Approximate values from a learned model for possibly hypothetical materials

[ML-HSE06 hybrid DFT] tetragonal Ba3Al3InBiN5 [P4mm]: estimated energy band gap = 0.48 eV
[ML-HSE06 hybrid DFT] orthorhombic Tl2HgCl2 [Cmcm]: estimated energy band gap = 1.36 eV
[ML-HSE06 hybrid DFT] rhombohedral BaSrInSbS6 [R3]: estimated energy band gap = 1.35 eV
[ML-DD-r²SCANH with spin-orbit coupling] monoclinic Ca5ZnO6 [C2/m]: estimated energy band gap = 6.33 eV
[ML-HSE06 hybrid DFT] orthorhombic SrTi(AlO3)2 [Pmc2_1]: estimated energy band gap = 4.83 eV
[ML-HSE06 hybrid DFT] monoclinic S2TiO8 [C2/c]: estimated energy band gap = 4.12 eV
[ML-HSE06 hybrid DFT] monoclinic CsVSe2 [C2/c]: estimated energy band gap = 1.64 eV
[ML-HSE06 hybrid DFT] tetragonal LiFeSe2 [I-42d]: estimated energy band gap = 2.16 eV
[ML-HSE06 hybrid DFT] ScY5Se6 [C2/m]: estimated energy band gap = 0.00 eV
[ML-HSE06 hybrid DFT] cubic BaCo2F6 [Fm-3m]: estimated energy band gap = 5.11 eV
[ML-HSE06 hybrid DFT] tetragonal KMgP3O9 [P-4m2]: estimated energy band gap = 7.33 eV
[ML-HSE06 hybrid DFT] CsS3Br [P-1]: estimated energy band gap = 2.77 eV